orthorhombic Au8Pt3Cu9Zn18 (Pmma) was studied in ML-r2SCAN, where its plasmonic quality −ε1/ε2 at 633 nm equals 1.49.